Machine-learning estimates for materials that may not exist (not calculations)

At the ML-r2SCAN with hybrid band edges level, a film of a-Ti0.6Al0.4O1.8 on SiGe3 (remark: a learned potential made the glass; this method failed a lab check) shows a conduction band offset ΔEc (positive if lower in the semiconductor) of 1.08 eV. At the ML-r2SCAN+rVV10 level, Tm2OS2 in P2_1/c, no. 14 shows a K0 of 106 GPa. According to ML-hybrid DFT (HSE06), Sc(La) in La3ZnAlS7 in P6_3, no. 173 (remark: further charges may be stable) has an acceptor level (−1/0) above Ev of 2.91 eV. According to ML-r2SCAN+rVV10 with HSE06 band edges, Ti5Si3 (10-10) on a B (10-11) substrate, coincidence cell 2 (remark: this method failed a lab check) has an n-SBH of 1.24 eV. At the ML-r2SCAN+rVV10 level, glassy TiO2–P2O5 (85.7 mol% TiO2, 14.3 mol% P2O5) (remark: a learned potential made the glass) shows an energy of formation ΔEf of -3.06 eV/atom. At the ML-r2SCAN+rVV10 level, Ba2Sc2Bi2Se in I4/mmm shows a formation energy from the elements of -1.27 eV/atom. According to ML-DFT (r2SCAN), a (21-30)-oriented surface of Zr2Co3Si in P6_3/mmc, no. 194 has a vacuum work function of 3.89 eV. At the ML-DFT (r2SCAN) level, Al3Be on amorphous SiO2 (remark: a learned potential made the glass) shows an unrelaxed W_sep of 1.03 J/m². At the ML-DFT (r2SCAN) level, the a-HfO2/crystalline Pd interface (remark: a learned potential made the glass; this method failed a lab check) shows an effective work function of the metal on the dielectric of 5.17 eV. At the ML-DFT (r2SCAN) level, the (10-13) surface of LuInZr2N2 in P63/mmc shows a surface energy of 1.64 J/m². At the ML-r2SCAN with HSE06 band edges level, v(O) in HgBe3O4 in I-42m, no. 121 (in the growth limit that most favours this defect) (remark: further charges may be stable) shows a defect formation enthalpy with the Fermi energy at midgap of 2.07 eV. At the ML-RPBE level, a (13-1)-oriented surface of Fe4CoNi in C2/m, no. 12 shows a RPBE adsorption energy of H of -0.52 eV. According to ML-r2SCAN+rVV10, Ag4CaHf2OF12 in Pbam, no. 55 has a G-modulus of 19.6 GPa. According to ML-HSE06+D3, PbZrSe3 in Pnma, no. 62 has a formation energy from the elements of -1.17 eV/atom. According to ML-DFT (r2SCAN), La13GaSe9O15 in P2/m, no. 10 has a hole effective mass mh* of 1.45 mₑ. According to ML-r2SCAN with HSE06 band edges, ZrMo2/SiGe (110) (remark: this method failed a lab check) has an n-SBH of 0.54 eV. According to ML-hybrid DFT (HSE06), Na(Sr) in Sr2Sn in Pnma, no. 62 (remark: further charges may be stable) has an acceptor level (−1/0) above Ev of 0.00 eV. According to ML-hybrid DFT (HSE06), amorphous Al59Se41 oxynitride with 33% N (remark: a learned potential made the glass) has an estimated bandgap with tail states of 3.54 eV. According to ML-HSE06 + SOC, InxAl1−xSb (x = 0.6875)/InxGa1−xSb (x = 0.6875) on a (001) GaSb substrate (remark: this method failed a lab check) has a conduction band offset ΔEc (positive if lower in the first layer) of -0.39 eV. According to ML-DFT (r2SCAN), Hf3MoN6 in Cmc2_1, no. 36 has a r2SCAN-BTE orientationally averaged lattice thermal conductivity at room temperature in the isotopically pure limit of 6.0 W/m-K. According to ML-r2SCAN with HSE06 band edges, MoB/InAlP2 (001) (remark: this method failed a lab check) has an n-SBH of 1.17 eV. According to ML-r2SCAN+rVV10 with HSE06 band edges, fcc Co (110) on a Ba2MgWO6 (110) substrate (remark: this method failed a lab check) has an n-SBH of 0.57 eV. At the ML-DFT (r2SCAN) level, a (110)-oriented surface of Rb2KCd2F7 in I4/mmm, no. 139 shows an ionization energy of 7.08 eV. According to ML-r2SCAN+U, AgMn16Cu32 in Pm has a formation energy from the elements of -0.04 eV/atom.